BaGa(BO$_3$)F$_2$ (space group #176), sulfur-for-fluorine substitution (S$_\text{F}$); ML-HSE06 (remark: further charges may be stable); charge-state transition level (0/1-) under the CBM: 4.25 eV
Nb$_2$Se$_9$ (space group #2), phosphorus-for-selenium substitution (P$_\text{Se}$); ML-DD-RSH-CAM (remark: further charges may be stable); charge-state transition level (0/1-) under the CBM: 0.72 eV
ThS$_2$ (space group #194), vacant sulfur site (Va$_\text{S}$); ML-r2SCAN+rVV10 with HSE06 band edges (remark: further charges may be stable); charge-state transition level (0/1-) under the CBM: 0.01 eV
MgBe2Po3 (space group C2/m), Cu on Be's site; ML-r2SCAN with HSE06 band edges (remark: further charges may be stable); charge-state transition level (0/1-) under the CBM: 1.64 eV